These calculated values have been blurred a little, so none is exact

* α-Al2O3, Be atom at an interstitial site [+2]: approximate r2SCAN rate-limiting migration barrier (in all three dimensions) 1.52 eV
* ZrO2 (P21/c), Li interstitial in charge state +1, monoclinic: approximate r2SCAN activation energy for migration (within the (1 0 0) plane) 1.69 eV
* fluorite CaF2, diffusing Cl interstitials in charge state -1: approximate r2SCAN (remark: In r2SCAN a form with the displaced host atom further from the guest, or the host further rearranged, lies up to 0.5 eV below the lowest compact form; The lowest form's or the saddle's largest moves, in the smaller cell and then in HSE06, add up to over 0.8 Å, so HSE06's value is less sure) migration barrier (in all three dimensions) 0.16 eV
* Cu2O (Pn-3m), Sn migration by the interstitial mechanism, cuprite, charge +2: approximate r2SCAN migration enthalpy (in all three dimensions) 0.45 eV
* MgO (Fm-3m), Hf atom at an interstitial site carrying total charge +4, rock-salt: approximate r2SCAN (remark: 1 of the search's elastic bands or relaxations gave no result, which could hide a lower path; r2SCAN's barrier changed by +1.18 eV from the smaller supercell to the larger, so it may not be converged in the cell's size; In r2SCAN another form that isn't compact lies up to 0.4 eV below the one that the barrier counts from) energy barrier for diffusion (excluding formation) (in all three dimensions) 3.97 eV